Estimates for ideal, clean interfaces

Calculations on P6₃/mmc BN(0001) deposited on P6₃/mmc Na₃P(101̄0) with ML-r²SCAN+rVV10 yield a W_sep of 0.22 J m-2.
Calculations on P4̄m2 InGaAs₂(100) [zincblende (110)] deposited on R3̄m SrZrN₂(101̄4) with ML-r²SCAN+rVV10 yield a W_sep of 0.8 J m-2.
With ML-r²SCAN+rVV10, we obtain for Cmcm CaPtO3(001) on Fm-3m SrSe(100) a W_sep of 1.03 J m-2.
With ML-r²SCAN+rVV10, we obtain for P4/mmm CoPt(100) deposited on P6/mmm YGa₂(0001) a W_sep of 4.21 J m-2.
Calculations on Pm3̄m Ti₃AlN(110) deposited on P4mm BaTiO₃(110) with ML-r²SCAN+rVV10 (remark: this method failed a lab check: work of separation) yield a W_sep of 2.94 J m-2.
With ML-r²SCAN+rVV10, we obtain for P4/mmm NbRu(101) deposited on P3̄m1 Nd₂O₂Se(011̄1) (remark: this method failed a lab check: work of separation) a W_sep of 1.74 J m-2.
Calculations on Hf(0001) on NiSi2(111) (fluorite structure) with ML-r²SCAN+rVV10 (remark: this method has passed no lab check, and failed one on pairs that react) yield a W_sep of 3.67 J m-2.
With ML-r²SCAN+rVV10, we obtain for Fm3̄m Li₂O(111) deposited on P6₃/mmc LiO(0001) a W_sep of 1.38 J m-2.
With ML-r²SCAN+rVV10, we obtain for Pm3̄m Fe₄N(100) deposited on P1̄ HfZrO₄(001) [baddeleyite (001)] (remark: this method failed a lab check: work of separation) a W_sep of 2.26 J m-2.
With ML-r²SCAN+rVV10, we obtain for I4₁/amd Sn(101) deposited on Pbcn MgTe₂O₅(110) (remark: this method failed a lab check: work of separation) a W_sep of 0.49 J m-2.
Calculations on Pnma TiSi(001) on Fd-3m HfW2(100) with ML-r²SCAN+rVV10 yield a W_sep of 3.87 J m-2.
Calculations on Fm3̄m ScS(100) deposited on P2₁/m NbSe₃(001) with ML-r²SCAN+rVV10 yield a W_sep of 1.15 J m-2.
Calculations on Fm3̄m VN(100) deposited on P6/mmm ZrB₂(112̄0) with ML-r²SCAN+rVV10 yield a W_sep of 2.88 J m-2.
With ML-r²SCAN+rVV10, we obtain for P63/m Si3N4(10-10) on Pnnm Bi2O2S(021) a W_sep of 1.5 J m-2.
Calculations on Pnma PdGe(111) on Immm Nb3B4(101) with ML-r²SCAN+rVV10 yield a W_sep of 3.53 J m-2.
Calculations on R-3c Ni3C(11-23) on Pm-3m TbZn(100) with ML-r²SCAN+rVV10 yield a W_sep of 4.29 J m-2.